# Properties predicted by machine learning for materials that may not exist

crystal  space group  system  theory  remark  result
4H-SiC(000-1) contacted by BaGe  -  -  ML-r2SCAN with HSE06 band edges  this method failed a lab check  n-type barrier height 2.17 eV
rhombohedral Ga<sub>2</sub>IrBa<sub>2</sub>  R-3m  neutral vacant Ba site, μ_Ba at the Ba-rich limit  ML-r2SCAN+rVV10  -  formation energy 1.86 eV
tetragonal SrNa<sub>2</sub>GeS<sub>4</sub>  I-42m  -  ML-hybrid DFT (HSE06)  -  predicted electronic band gap 3.57 eV
a-Al<sub>21.1</sub>Hf<sub>10.6</sub>W<sub>7.4</sub>O<sub>32.3</sub>N<sub>28.6</sub>  -  -  ML-r2SCAN+rVV10  a learned potential made the glass  elastic modulus 157 GPa
orthorhombic CoKRb<sub>2</sub>F<sub>6</sub>  Immm  -  ML-r2SCAN+U  without LO-TO splitting  top zone-centre optical mode 529 1/cm
tetragonal HfCaLi<sub>2</sub>Br<sub>8</sub>  I-4  T = 300 K  ML-DFT (r2SCAN)  -  κ<sub>lat</sub> without phonon-isotope scattering 0.62 W/m·K
hexagonal Sc<sub>4</sub>CaGe<sub>3</sub>O<sub>13</sub>  P6<sub>3</sub>  -  ML-hybrid DFT (HSE06)  -  predicted electronic band gap 5.76 eV
crystalline Pt<sub>3</sub>Al/a-ZrO<sub>2</sub>  -  -  ML-DFT (r2SCAN)  a learned potential made the glass; this method failed a lab check  effective work function 4.84 eV
amorphous SiO<sub>2</sub>/HfO<sub>2</sub> stack with an oxide layer whose cations are 75% samarium and 25% strontium  -  -  ML-DFT (r2SCAN)  a learned potential made the glass; this method failed a lab check; the HfO2 is largely crystalline  gate threshold voltage shift -0.714 V
tetragonal TeIrGe<sub>3</sub>  P4/nmm  neutral vacant Te site, μ_Te at the Te-rich limit  ML-DFT (r2SCAN)  -  formation energy 1.99 eV
In<sub>x</sub>Ga<sub>1−x</sub>As (x = 0.375)/In<sub>0.3125</sub>Al<sub>0.1875</sub>Ga<sub>0.5</sub>As heterostructure, strained to InP (001)  -  -  ML-HSE06 + SOC  this method failed a lab check  CBM of In<sub>0.3125</sub>Al<sub>0.1875</sub>Ga<sub>0.5</sub>As relative to In<sub>0.375</sub>Ga<sub>0.625</sub>As 0.25 eV
YB3O6  Fd-3m  -  ML-DFT (r2SCAN)  -  average electron effective mass 1.41 m_0
monolayer h-BN on Sc(10-10)  -  -  ML-r2SCAN+rVV10 with HSE06 band edges  this method failed a lab check  n-type barrier height 1.56 eV
(1 1 1) alpha-Li<sub>2</sub>O surface  -  -  ML-DFT (r2SCAN)  -  ionization potential (IP) 4.10 eV
monoclinic Ca<sub>4</sub>Ni<sub>3</sub>Ge<sub>4</sub>Rh  P2/c  -  ML-DFT (r2SCAN)  -  ρ(300 K) 41.6 μΩ cm
MgS/In<sub>0.625</sub>Al<sub>0.375</sub>As<sub>0.375</sub>P<sub>0.625</sub> heterostructure, strained to GaAs (110)  -  -  ML-HSE06 + SOC  this method failed a lab check  CBM of In<sub>0.625</sub>Al<sub>0.375</sub>As<sub>0.375</sub>P<sub>0.625</sub> relative to MgS -0.40 eV
MgAl2SnN4  I-4  -  ML-r2SCANh  -  formation energy from the elements -1.02 eV atom⁻¹
tetragonal Cd<sub>2</sub>GeSiAs<sub>4</sub>  I-4  S incorporated on the As sublattice  ML-r2SCAN+rVV10 with HSE06 band edges  further charges may be stable  E(0/-1) - E<sub>VBM</sub> 1.03 eV
amorphous Ti0.6Sc0.4O1.8 on SiGe  -  -  ML-r2SCAN with hybrid band edges  a learned potential made the glass; this method failed a lab check  electron injection barrier 0.82 eV
monolayer arsenene/IrO<sub>2</sub>(110)  -  -  ML-r2SCAN+rVV10  -  work of separation without relaxation 2.10 J/m2
a-P-Se-Si-Ga (26 at.% Se, 17 at.% Si and 6 at.% Ga, balance P)  -  -  ML-r2SCAN+rVV10  a learned potential made the glass  density 3.16 g/cm³
(0 0 1) tetragonal RhSc<sub>6</sub>N<sub>4</sub> surface  I4/mmm  -  ML-DFT (r2SCAN)  -  surface formation energy 1.25 J/m2
(1 0 3) tetragonal Ni<sub>8</sub>Zr surface  I4/mmm  -  ML-DFT (r2SCAN)  -  work function φ 4.27 eV
hexagonal AgCuGa<sub>2</sub>ZrSe<sub>8</sub>  P6<sub>3</sub>  T = 300 K  ML-r2SCAN+rVV10  -  κ<sub>lat</sub> without phonon-isotope scattering 0.83 W/m·K
Sr2Ca3Ag5As5  P21  -  ML-DFT (r2SCAN)  -  high-frequency dielectric constant ε<sub>∞</sub> 13.4
triclinic TaBr<sub>4</sub>Cl  P-1  -  ML-hybrid DFT (HSE06)  -  predicted electronic band gap 3.10 eV
rock-salt MgO(100) on tetragonal BeF<sub>2</sub>(100)  -  -  ML-r2SCAN+rVV10 with HSE06 band edges  -  VBM of MgO relative to BeF<sub>2</sub> 4.62 eV
(1 0 0) orthorhombic PtCd<sub>2</sub>S<sub>4</sub> surface  Pnma  -  ML-r2SCAN+rVV10  -  ionization potential (IP) 5.86 eV
trigonal InAsSb  P-3m1  -  ML-r2SCAN+rVV10  -  predicted electronic band gap 0.00 eV
triclinic C<sub>18</sub>H<sub>20</sub>N<sub>2</sub>Se<sub>2</sub>  P-1  -  ML-DFT (r2SCAN)  -  high-frequency dielectric constant ε<sub>∞</sub> 3.27
trigonal ZnGeSeO<sub>6</sub>  P312  -  ML-DFT (r2SCAN)  -  high-frequency dielectric constant ε<sub>∞</sub> 4.05
InGaAs<sub>2</sub>(001) contacted by MoNi<sub>4</sub>  -  -  ML-DFT (r2SCAN)  -  interfacial energy 0.75 J/m2